Crystal  Symmetry  System  Functional  Phonon thermal conductivity [W m-1 K-1]
orthorhombic NbSbIr$_{2}$O$_{8}$  C222$_{1}$  at 300 K  ML-r²SCAN  8.4
triclinic C$_{12}$H$_{23}$Al$_{2}$NO  P-1  at 300 K  ML-r²SCAN  1.94
orthorhombic InF$_{3}$  Pnma  at 300 K  ML-r²SCAN  3.29
monoclinic Na$_{8}$ScSb$_{7}$Se$_{16}$  P2$_{1}$/m  at 300 K  ML-r2SCAN+rVV10  0.79
KSrH3  Aea2  at 300 K  ML-r²SCAN  3.9
monoclinic Ba$_{2}$HfS$_{4}$  P2$_{1}$/m  at 300 K  ML-r²SCAN  0.86
Na4P2S6  C2/m  at 300 K  ML-r²SCAN  1.36
monoclinic InSi$_{2}$PbS$_{6}$  P2/m  at 300 K  ML-r2SCAN+rVV10  0.93